Neural-network predictions.

compound	symmetry	case	method	remark	charge-state transition level (0/+1) referenced to the VBM [eV]
trigonal Al1 Ge1 O3	P3̄1m	C on the O site	ML-HSE06	further charges may be stable	1.70